# Learned estimates of DFT results for real and hypothetical materials (not calculations)

1. triclinic Ba$_4$Gd$_3$MnO$_{12}$ (barium gadolinium manganese oxide) (space group P$\bar{1}$): ML-r2SCAN+U average elastic wave velocity v$_m$ 3.22 km s⁻¹
2. orthorhombic PrEuCo$_2$O$_6$ (praseodymium europium cobalt oxide) (space group Fmmm): ML-r2SCAN+U average elastic wave velocity v$_m$ 3.88 km s⁻¹
3. Mo2Ni3Pt4 (space group C2/m): ML-r2SCAN average elastic wave velocity v$_m$ 3.03 km s⁻¹
4. tetragonal Sr$_3$Mn$_2$VSi$_6$Ir$_2$Pt (space group I$\bar{4}$m2): ML-r2SCAN average elastic wave velocity v$_m$ 3.34 km s⁻¹
5. orthorhombic K$_2$VCl$_6$ (potassium vanadium chloride) (space group Immm): ML-r2SCAN+U+rVV10 average elastic wave velocity v$_m$ 1.99 km s⁻¹
6. orthorhombic EuRuSi$_2$ (europium ruthenium silicide) (space group Cmcm): ML-r2SCAN average elastic wave velocity v$_m$ 3.04 km s⁻¹
7. monoclinic RbAsO$_3$ (space group P2$_1$/c): ML-r2SCAN average elastic wave velocity v$_m$ 2.00 km s⁻¹
8. hexagonal Hf$_6$HgTe$_2$ (hafnium mercury telluride) (space group P$\bar{6}$2m): ML-r2SCAN average elastic wave velocity v$_m$ 2.21 km s⁻¹
9. Lu2AsO2 (space group I4/mmm): ML-r2SCAN average elastic wave velocity v$_m$ 2.24 km s⁻¹
10. Co2Ti3O8 (space group C2/m): ML-r2SCAN+U average elastic wave velocity v$_m$ 3.99 km s⁻¹
11. Ca2Ni4IrAl3 (space group P42/mmc): ML-r2SCAN average elastic wave velocity v$_m$ 2.80 km s⁻¹
12. orthorhombic K$_2$MgSnTe$_4$ (potassium magnesium tin telluride) (space group Pmna): ML-r2SCAN+rVV10 average elastic wave velocity v$_m$ 1.78 km s⁻¹